Values estimated by a neural network for known or invented materials:

Q: What does an ML model of a dielectric-dependent hybrid+SOC give for β-Ga2O3/β-Sc0.75In0.25GaO3 on β-Ga2O3(010) (remark: this method failed a lab check)?
A: The conduction band offset of β-Sc0.75In0.25GaO3 with respect to β-Ga2O3 is 0.60 eV.

Task: estimate the ML-HSE06 result for tetragonal SnZnK2Te4 (I-42m).
Answer: high-frequency dielectric constant 6.76

Task: estimate the ML-HSE06 result for O-site vanadium in rhombohedral DyRbO2 (R-3m) (remark: further charges may be stable; 4f levels left out).
Answer: (0/-) charge transition level above the VBM 3.88 eV

Q: What does ML-r2SCAN give for monoclinic Ti2Ca5N6(11-1) (C2/c)?
A: The IP is 2.86 eV.

Q: What does ML-r2SCAN+rVV10 give for tetragonal cadmium silicon arsenide (101)/tetragonal zinc aluminum selenide (001), lattice match 2 (remark: this method failed a lab check)?
A: The W_sep is 0.68 J/m².

Q: What does ML-r2SCAN give for amorphous Fe47P40W13 (remark: a learned potential made the glass)?
A: The per-atom formation energy is -0.12 eV atom⁻¹.

Task: estimate the ML-r2SCAN+rVV10 result for Y(0001) on N-ended Ti3AlN(001) (antiperovskite structure) (remark: this method failed a lab check).
Answer: W_sep 2.52 J/m²

Q: What does ML-r2SCAN+rVV10 give for a bilayer of NiSeO3 (remark: this method failed a lab check)?
A: The work of separation W_sep is 0.344 J/m².

Q: What does ML-HSE06+SOC give for the junction between aluminum antimonide and In0.4375Al0.0625Ga0.5As0.875Sb0.125 grown on GaSb(001) (remark: this method failed a lab check)?
A: The valence band offset of AlSb with respect to In0.4375Al0.0625Ga0.5As0.875Sb0.125 is -0.06 eV.

Task: estimate the ML-r2SCAN+rVV10 with HSE06 band edges result for Fe(110) on BaO(001) (rock salt structure).
Answer: n-type SBH 0.68 eV

Q: What does ML-r2SCAN give for orthorhombic IrRu5V2 (Amm2)?
A: The heat of formation is -0.23 eV atom⁻¹.

Q: What does ML-r2SCAN+rVV10 give for titanium nitride (001) bonded to C54-structured titanium disilicide (111) (remark: this method failed a lab check)?
A: The W_sep is 1.44 J/m².